compound & symmetry & system & method & remark & result \\
\hline
Al$_{35}$N$_{36}$Nb & P3m1, No. 156 & N vacancy ($\mathrm{Va_{N}}$) diffusion, ion charge: -3, path: the easiest & ML-HSE06 on a learned potential's paths & - & migration energy ΔE$_m$ 3.2 eV \\
MgRh$_2$ & P6$_3$/mmc, No. 194 & - & ML-r²SCAN & - & ω$_p$ 4.9 eV \\
rubidium tetrachlorocadmate & I4/mmm, No. 139 & substitutional Li impurity at the Cd site & ML-r2SCAN+rVV10 with HSE06 band edges & further charges may be stable & (−1/0) charge transition level above the VBM 1.5 eV \\
ordered Ba$_{0.5}$Ca$_{0.5}$H$_2$ & R3, No. 146 & - & ML-r²SCAN & - & effective mass of a hole (m*$_h$) 1.2 m0 \\